These calculated values have been blurred a little, so none is exact.

Modelling Be on In2AsP(110) (remark: this method failed a lab check: a barrier's change between two contacts on one III–V crystal; this method failed a lab check: a barrier's change between two nitrides or other such compounds on Si or Ge) with approximate r²SCAN with HSE06 band edges, one finds that the n-SBH is -0.60 eV.
Checked the approximate r²SCAN+rVV10 with HSE06 band edges n-SBH for monolayer α-In2Se3 (octahedral In down) on CoSi2(111) (remark: the sheet didn't stay whole; this method failed a lab check: a barrier's change between two contacts, against spectra) and got -0.39 eV.
The approximate r²SCAN+rVV10 with HSE06 band edges prediction for the n-SBH of LiC(101) with a MgB2(10-10) overlayer (remark: this method failed a lab check: a barrier's change between two metals on one substrate) is 0.6 eV.
The approximate r²SCAN with HSE06 band edges data give the n-SBH for Yb3Si5 on ZnO(000-1) (remark: this method failed its lab check) as -0.18 eV.
We consider a Sc3Si5 contact on Si(110), with Ti segregation (remark: this method failed its lab check), for which the approximate r²SCAN with HSE06 band edges n-SBH is 0.8 eV.
Using approximate r²SCAN+rVV10 with HSE06 band edges, we find that the n-SBH for As2Se3(010) with a Ti2O3(0001) overlayer (remark: this method failed a lab check: a barrier's change between two metals on one substrate) is about 1.09 eV.
The approximate r²SCAN with HSE06 band edges result for the n-SBH of a Pt2Ge contact on AlGaN2(10-10) (remark: this method failed its lab check) is about 2.1 eV.
The entry for Pb on InAs(110) (remark: this method failed a lab check: a barrier's change between two contacts on one III–V crystal; this method failed a lab check: a barrier's change between two nitrides or other such compounds on Si or Ge) records the approximate r²SCAN with HSE06 band edges n-SBH as -0.17 eV.
